Estimates from a network trained on simulations for known or invented materials (not calculations).

(01-12)-oriented CaRh4Sc3 surface (R-3m, #166); ML-r²SCAN; electron work function: 3.16 eV
(111)-oriented CuRuSb6 surface (C2/m, #12); ML-r²SCAN; electron work function: 4.53 eV
(10-17)-oriented CHf2 surface (R-3m, #166); ML-r²SCAN; electron work function: 3.63 eV
(001)-oriented NbSc2Si surface (P4_2/n, #86); ML-GGA-PBEsol; electron work function: 3.65 eV